Calculated results with some random noise added

Crystal, Symmetry, System, Theory, Equilibrium binding energy at mid-gap [eV]
polar orthorhombic HfO2, Pca21, Y substituting for Hf with Mg at a site normally held by Hf as its nearest neighbour, approximate HSE06, -0.42